Learned estimates of DFT results for known or invented materials (not simulated directly):

| formula | space group | system | functional | remark | result |
|---|---|---|---|---|---|
| Ba4P2O | I4mm | - | ML-r2SCAN+rVV10 and r2SCAN | - | longitudinal g_max 61 mV m/N |
| C₁₀H₉BrO₂ | P2/m | - | ML-r2SCAN+rVV10 | - | K/G 2.30 |
| MgPdBr₆ | P3̄1c | - | ML-r2SCAN shifted to the HSE06 gap | - | long-wavelength refractive-index anisotropy 0.065 |
| BaPt₂S₄ | P2₁/m | - | ML-r2SCAN meta-GGA | - | transverse speed of sound 1.80 km/s |
| GaTi₃WSe₈ | R3m | - | ML-r2SCAN meta-GGA | - | hydrostatic bulk modulus 60 GPa |
| Ba₈In₈O₁₉ | Cm | O-site F, in the growth that favours it most | ML-r2SCAN with HSE06 band edges | further charges may be stable | formation energy at the VBM for charge state +1 -1.15 eV |
| NbNiC | Pc | - | ML-r2SCAN meta-GGA | - | atomisation energy per atom 6.58 eV atom⁻¹ |
| Co₅Sc₂O₂(PO₄)₄ | C2/m | - | ML-r2SCAN+U | - | magnon band width 5.3 meV |